Estimates, from a fitted model

# ML-estimated work function φ [eV]; ML-estimated melting temperature [kelvin]
La0.75Nd0.25B5.86 = 2.66 2944
CH5N2SnCl3 = 5.00 450
RbBaAsS3 = 4.01 1019
ZnCrO4 = 6.29 1098